Estimates for ideal, clean interfaces

Compound	Theory	Remark	Work per unit area to separate the interface into two free surfaces [J/m2]
Fm-3m LiI(100) covered by C2/m CuAl(001)	estimated r2SCAN+rVV10	this method failed a lab check: work of separation	0.6
Pm-3m KMgH3(110) covered by Cc Cu2SnS3(010)	estimated r2SCAN+rVV10	-	1.1
Pnma SrCO3(001) covered by Pbcn MgNb2O6(100)	estimated r2SCAN+rVV10	-	1.8
R-3c Fe2O3(10-11) covered by Pm-3m YZn(100)	estimated r2SCAN+rVV10	this method failed a lab check: work of separation	3.9
I-42d CuGaS2(110) on Ama2 Sr2GeSe4(010)	estimated r2SCAN+rVV10	-	0.7
Fm-3m KI(110) covered by Pm-3m LaPb3(100)	estimated r2SCAN+rVV10	this method failed a lab check: work of separation	0.4
Fm-3m ThO2(111) covered by C2/m Ta2Te3(20-1)	estimated r2SCAN+rVV10	this method failed a lab check: work of separation	0.4
F-43m ZnS(100) covered by F-43m BeSe(110)	estimated r2SCAN+rVV10	-	0.9
I4/mcm BaTe2(101) covered by Fm-3m Pd(110)	estimated r2SCAN+rVV10	this method failed a lab check: work of separation	2.4
R-3m KNdTe2(0001) covered by Im-3m V(100)	estimated r2SCAN+rVV10	this method failed a lab check: work of separation	0.4
I4/mmm Pa(110) covered by P63/mmc Ti2AlC(0001)	estimated r2SCAN+rVV10	-	3.8
P-43m Cu3NbS4(100) covered by I4mm BaSrTi2O6(110) [perovskite (100)]	estimated r2SCAN+rVV10	-	1
Pm-3m PbTiO3(100) covered by Fm-3m Al(111)	estimated r2SCAN+rVV10	this method failed a lab check: work of separation	1.4
P63/mmc Tc(10-11) covered by Pm-3n Nb3Au(100)	estimated r2SCAN+rVV10	-	5
R-3m NaHF2(01-12) covered by Pnnm Pd2B(101)	estimated r2SCAN+rVV10	this method failed a lab check: work of separation	0.4
Pmn21 Te2SO7(010) on Fm-3m NaCl(100)	estimated r2SCAN+rVV10	-	0.1
Im-3m K(110) on I4/mcm V5Si3(110)	estimated r2SCAN+rVV10	-	1.2
Fm-3m KI(100) covered by Cmcm CaTi2O4(001)	estimated r2SCAN+rVV10	this method failed a lab check: work of separation	0.5
Pm-3m LaPb3(111) covered by Fm-3m AcH2(111)	estimated r2SCAN+rVV10	-	1.3
Pm-3m Ba3SnO(110) covered by Cmmm Nb5B6(010)	estimated r2SCAN+rVV10	-	1.4
Fm-3m AcH2(110) covered by P63/mmc Zr(0001)	estimated r2SCAN+rVV10	-	1.8
F-43m BeTe(110) covered by Pnma Sb2S3(100)	estimated r2SCAN+rVV10	-	0.3
R-3 BaSnF6(01-12) covered by P4/nmm InBi(001)	estimated r2SCAN+rVV10	this method failed a lab check: work of separation	0.3
P63mc ZnS(0001)A [4H polytype] covered by P63/mmc Re(0001)	estimated r2SCAN+rVV10	this method failed a lab check: work of separation	2.1